Predictions of a model fitted to DFT for possibly hypothetical materials (not first-principles results).

[ML-DFT (r2SCAN)] Cu6Tl3SrS6F13 in Cmmm, orthorhombic: intrinsic resistivity at 300 K = 72 μΩ cm
[ML-DFT (r2SCAN)] PtCu3KTe2 in P63/mmc, hexagonal: intrinsic resistivity at 300 K = 36.8 μΩ cm
[ML-DFT (r2SCAN)] MgPm in Pm-3m, cubic: intrinsic resistivity at 300 K = 59 μΩ cm
[ML-DFT (r2SCAN)] SnCu3In2Zn17 in Cmmm, orthorhombic: intrinsic resistivity at 300 K = 12.8 μΩ cm
[ML-DFT (r2SCAN)] In3C in R-3m, rhombohedral: intrinsic resistivity at 300 K = 14.0 μΩ cm
[ML-DFT (r2SCAN)] Pt2Ge3 in P63/mmc, hexagonal: intrinsic resistivity at 300 K = 25.8 μΩ cm
[ML-DFT-PBEsol] AcAg in Pm-3m: intrinsic resistivity at 300 K = 25.1 μΩ cm
[ML-DFT (r2SCAN)] Al2Nb4MoC3 in R-3m, rhombohedral: intrinsic resistivity at 300 K = 27.6 μΩ cm
[ML-DFT-PBEsol] FeMn3N4 in Pm, monoclinic: intrinsic resistivity at 300 K = 83 μΩ cm
[ML-DFT (r2SCAN)] Ga5Al3NbCa4 in Pm, monoclinic: intrinsic resistivity at 300 K = 68 μΩ cm
[ML-DFT (r2SCAN)] Mn6HfGe6 in P6/mmm, hexagonal: intrinsic resistivity at 300 K = 76 μΩ cm
[ML-DFT (r2SCAN)] MgNiNb4 in P4/mcc, tetragonal: intrinsic resistivity at 300 K = 89 μΩ cm
[ML-DFT-PBEsol] Bi2Mo in Immm, orthorhombic: intrinsic resistivity at 300 K = 66 μΩ cm
[ML-DFT (r2SCAN)] La2Ta4C in Pbam, orthorhombic: intrinsic resistivity at 300 K = 97 μΩ cm
[ML-DFT (r2SCAN)] WZrBa2O6 in Fm-3m, cubic: intrinsic resistivity at 300 K = 26.0 μΩ cm
[ML-PBEsol+SOC] Ta3Ga4Ni6Rh2W in Amm2: intrinsic resistivity at 300 K = 86 μΩ cm